Estimated by a model fitted to DFT

- P63/mcm Nb5N6(0001) on P4/mmm PdHg(110): surrogate r2SCAN+rVV10 work of separation 2.42 J/m²
- I4/mcm W2B(101)/P63/mmc Cd(10-10) stack: surrogate r2SCAN+rVV10 work of separation 2.59 J/m²
- P63/mmc AuSn(10-11)/Pnma Pt2Ge3(201) stack: surrogate r2SCAN+rVV10 work of separation 1.69 J/m²
- Fm-3m NaF(100)/Fm-3m SrSe(100) stack: surrogate r2SCAN+rVV10 work of separation 0.52 J/m²
- I4/mcm CuAl2(211)/I-43m Pd16S7(110) stack: surrogate r2SCAN+rVV10 work of separation 3.45 J/m²
- Fm-3m Ni(111) on Cmc21 Si2N2O(110): surrogate r2SCAN+rVV10 (remark: this method failed a lab check: work of separation) work of separation 2.02 J/m²
- P4/mmm FePd(101) on C2/m Pt3Si(10-1): surrogate r2SCAN+rVV10 work of separation 3.26 J/m²
- Pnma NiGe(001) on Pm-3m CoGa(111): surrogate r2SCAN+rVV10 work of separation 3.38 J/m²